Estimates for ideal, clean interfaces

1. cubic Al (111) deposited on trigonal SrMg₂As₂ (0001): surrogate r²SCAN+rVV10 (remark: this method failed a lab check: work of separation) W_sep 0.82 J m-2
2. F-43m GaP(100) on F-43m ZnS(110): surrogate r²SCAN+rVV10 W_sep 0.69 J m-2
3. tetragonal SnO₂ (100) deposited on monoclinic In₂Si₂O₇ (010): surrogate r²SCAN+rVV10 W_sep 0.95 J m-2
4. Pnnm NiSb2(010) on Pnma Sr2Sn(100): surrogate r²SCAN+rVV10 (remark: this method failed a lab check: work of separation) W_sep 1.51 J m-2
5. hexagonal Lu (0001) deposited on hexagonal AlB₂ (0001): surrogate r²SCAN+rVV10 W_sep 4.29 J m-2
6. Pnma Cr3C2(101) on Im-3m Na(100): surrogate r²SCAN+rVV10 W_sep 1.22 J m-2
7. Pm-3m LaMg(110) on R-3m RbTmS2(0001): surrogate r²SCAN+rVV10 (remark: this method failed a lab check: work of separation) W_sep 0.19 J m-2
8. cubic KTaO₃ (110) deposited on trigonal Mg₃Sb₂ (0001): surrogate r²SCAN+rVV10 W_sep 1.14 J m-2
9. cubic ScPd₃ (110) deposited on monoclinic ZrMo₂O₈ (001): surrogate r²SCAN+rVV10 (remark: this method failed a lab check: work of separation) W_sep 1.83 J m-2
10. hexagonal Y₅Si₃ (101̄0) deposited on tetragonal TaP (001): surrogate r²SCAN+rVV10 W_sep 3.49 J m-2
11. Ni (111)/OsO₂ (110) (rutile structure) stack: surrogate r²SCAN+rVV10 (remark: this method has passed no lab check, and failed one on pairs that react) W_sep 2.48 J m-2
12. Pnnm NiSb2(101) on F-43m AlSb(100): surrogate r²SCAN+rVV10 (remark: this method failed a lab check: work of separation) W_sep 1.25 J m-2
13. cubic V (111) deposited on hexagonal TiB₂ (101̄1): surrogate r²SCAN+rVV10 W_sep 4.55 J m-2
14. tetragonal BaZrN₂ (001) deposited on cubic PbTe (100): surrogate r²SCAN+rVV10 W_sep 0.58 J m-2
15. hexagonal YGa₂ (101̄1) deposited on orthorhombic ScGe₂ (010): surrogate r²SCAN+rVV10 W_sep 2.15 J m-2
16. hexagonal WC (101̄0) deposited on orthorhombic Ni₂Ge (101): surrogate r²SCAN+rVV10 W_sep 3.53 J m-2
17. cubic AuZn (100) deposited on hexagonal Lu (101̄0): surrogate r²SCAN+rVV10 W_sep 3.6 J m-2
18. monoclinic HfTe₃ (001) deposited on tetragonal Nd₂O₂Te (103): surrogate r²SCAN+rVV10 (remark: this method failed a lab check: work of separation) W_sep 0.6 J m-2
19. tetragonal Ir₃Si (101) deposited on cubic CdTe (111)B: surrogate r²SCAN+rVV10 (remark: this method failed a lab check: work of separation) W_sep 1.79 J m-2
20. cubic NbO (110) deposited on cubic FeRh (110): surrogate r²SCAN+rVV10 W_sep 2.17 J m-2
21. I23 Bi12SiO20(110) on Fm-3m RbI(110): surrogate r²SCAN+rVV10 W_sep 0.56 J m-2
22. Fm-3m TaC(100) on C2/m Ga4GeO8(001): surrogate r²SCAN+rVV10 (remark: this method failed a lab check: work of separation) W_sep 1.51 J m-2
23. rhombohedral KLaTe₂ (101̄4) deposited on orthorhombic InS (010): surrogate r²SCAN+rVV10 W_sep 0.59 J m-2
24. orthorhombic Cu₃Al (001) deposited on cubic BeS (110): surrogate r²SCAN+rVV10 (remark: this method failed a lab check: work of separation) W_sep 0.74 J m-2
25. cubic FeRh (110) deposited on trigonal SiO₂ (101̄0): surrogate r²SCAN+rVV10 (remark: this method failed a lab check: work of separation) W_sep 2.62 J m-2
26. orthorhombic SiSe₂ (100) deposited on tetragonal RbAgO (101): surrogate r²SCAN+rVV10 W_sep 0.31 J m-2
27. cubic Nb₃Sn (110) deposited on orthorhombic BiVO₄ (010): surrogate r²SCAN+rVV10 (remark: this method failed a lab check: work of separation) W_sep 2.59 J m-2
28. monoclinic ScTaO₄ (110) deposited on tetragonal CuBS₂ (101): surrogate r²SCAN+rVV10 W_sep 0.83 J m-2
29. hexagonal Hf₂S (101̄2) deposited on cubic HgPo (110): surrogate r²SCAN+rVV10 W_sep 2.67 J m-2
30. hexagonal AuSn (101̄1) deposited on cubic Ni (110): surrogate r²SCAN+rVV10 W_sep 3.2 J m-2
31. P4/mmm FePd(101) on Pnma Ca2Ge(100): surrogate r²SCAN+rVV10 (remark: this method failed a lab check: work of separation) W_sep 1.87 J m-2
32. TiSi₂ (021) (Cmcm) deposited on hexagonal Ru (0001): surrogate r²SCAN+rVV10 W_sep 4.45 J m-2